Estimated by a model fitted to DFT

P6/mmm VB2(10-12) on Pm-3m Ni3Si(111) was studied in ML-estimated r2SCAN+rVV10, where its work of separation equals 4.18 J/m².
P6_3/mmc Nb2GaC(0001) on top of P-3m1 BaMg2Sb2(0001) was studied in ML-estimated r2SCAN+rVV10 (remark: this method failed a lab check: work of separation), where its work of separation equals 2.23 J/m².
Pmc21 InGaN2(100) [wurtzite (11-20)] on Pnma SrSnO3(010) was studied in ML-estimated r2SCAN+rVV10, where its work of separation equals 3.13 J/m².
I-42d CuAlS2(103) on top of P6_3/mmc AgCoO2(0001) was studied in ML-estimated r2SCAN+rVV10, where its work of separation equals 1.67 J/m².
TiN(001) on Sr-ended SrHfO3(010) (orthorhombic perovskite structure) was studied in ML-estimated r2SCAN+rVV10 (remark: this method failed a lab check: a work of adhesion's change between two substrates), where its work of separation equals 1.05 J/m².
Within ML-estimated r2SCAN+rVV10, Pm-3m NdCd(111) on top of Pm-3m ScPt(110) is found to have a work of separation of 2.1 J/m².
P2_1/m TaSe3(001) on top of P-62m Pt2Ge(10-10) was studied in ML-estimated r2SCAN+rVV10, where its work of separation equals 1.19 J/m².
P6_3/mmc Be(10-11) on top of P-3m1 Mg3Sb2(10-11) was studied in ML-estimated r2SCAN+rVV10 (remark: this method failed a lab check: work of separation), where its work of separation equals 1 J/m².
Pm-3n Mo3Ga(100) on top of Pnma NiGe(001) was studied in ML-estimated r2SCAN+rVV10, where its work of separation equals 3.56 J/m².
P63/mmc Ru(10-11) on Pm-3n V3Si(110) was studied in ML-estimated r2SCAN+rVV10, where its work of separation equals 5.62 J/m².
Within ML-estimated r2SCAN+rVV10, Pm-3m YAg(110) on top of P6_3/mmc Lu(0001) is found to have a work of separation of 2.31 J/m².
Within ML-estimated r2SCAN+rVV10, F-43m NbRuSb(110) on top of P2_13 FeSi(110) is found to have a work of separation of 4.2 J/m².